Estimates, from a fitted model

# ML-estimated linear thermal expansion coefficient [ppm/K]; ML-estimated bulk modulus [GPa]; ML-estimated thermal conductivity [W/mK]
BeZrSi is 8.9 145 42.3
KSi3 is 16.5 37.9 5.7
Ba2ScGaO5 is 10.1 107 2.30
SrCu0.02Ag1.98Se2 is 17.5 49.9 0.75
AgLuMo2O8 is 10.4 101 1.84
cubic CoCl (cobalt monochloride) [F-43m] is 20.9 34.1 4.89
GeTa7Ti is 7.0 196 9.1
Fe2SrGe2O8 is 6.9 85 3.06
Al0.96Y0.04N is 4.4 195 19.6
MgCu0.57Ag0.38Sb is 18.5 57 4.90
PCl7 is 34.4 7.4 1.32
Cd0.95Mg0.05 is 29.5 47.1 61
Mn2Sb0.81Bi0.19 is 27.6 54 3.76
Nb2DyCsO7 is 9.4 89 1.05
SmCs3O3 is 20.2 33.1 0.79
VCeS4 is 11.6 57 1.57
SiTeO4 is 10.8 54 3.17
La2GaFeO6 is 10.1 173 4.35
Re0.15Sn0.85 is 13.6 68 7.9
Ta0.6Ag0.4P0.83 is 8.8 150 8.2
Sr0.2Ba0.8ZrO2.93 is 7.9 152 3.74
Ta2Ca13N12 is 12.0 92 2.62
Er0.2Lu0.8 is 10.1 47.0 11.9
Al3LuNa9F21 is 24.2 49.9 2.09
PbTi0.56V0.44O3 is 8.0 72 1.82
Al0.61Sc0.39N is 4.9 164 11.0
InTa2C is 7.9 206 30.4
Pb2KO2 is 20.8 26.2 1.48
CrMg3SbTe7O21 is 12.8 52 1.67
Fe2Al3CuTb3 is 12.7 82 6.7
BaNd2Si2O8 [C2/c] is 10.4 106 1.75
CuNdCaO4 is 12.2 125 3.49